Machine-learning estimates, not calculations

| Formula | Theory | Remark | Interface separation energy [J/m2] |
|---|---|---|---|
| Fm-3m ThP(100) on Fm-3m Au(110) | ML-estimated r2SCAN+rVV10 | - | 2.38 |
| hexagonal Cr2AlC(0001)/marcasite-type CuSe2(010) stack | ML-estimated r2SCAN+rVV10 | - | 2.93 |
| hexagonal NbAu2(11-20)/rhombohedral AgScO2(0001) stack | ML-estimated r2SCAN+rVV10 | this method failed a lab check: work of separation | 2.2 |
| α-V3S(101)/cubic Fe4N(111) stack | ML-estimated r2SCAN+rVV10 | - | 4.23 |
| tetragonal Ni3P(100)/cubic TiRu(110) stack | ML-estimated r2SCAN+rVV10 | - | 4.53 |
| I4/mmm In(101) on I4/m Ta4N5(100) | ML-estimated r2SCAN+rVV10 | - | 1.65 |
| CrB-type TaB(010)/orthorhombic Co2Si(100) stack | ML-estimated r2SCAN+rVV10 | - | 6.47 |
| cubic Si(100)/rhombohedral KLaO2(10-14) stack | ML-estimated r2SCAN+rVV10 | - | 1.64 |
| hexagonal Hf5Si3(10-11)/tetragonal Ta2B(101) stack | ML-estimated r2SCAN+rVV10 | - | 4.49 |
| tetragonal NbTe4(111)/fcc Rh(111) stack | ML-estimated r2SCAN+rVV10 | - | 2.38 |
| P6/mmm MgB2(10-10) on Fm-3m Tl2PtCl6(111) | ML-estimated r2SCAN+rVV10 | this method failed a lab check: work of separation | 1.7 |
| P213 RuSi(100) on Pmn21 Cu2CdSiSe4(010) | ML-estimated r2SCAN+rVV10 | - | 1.28 |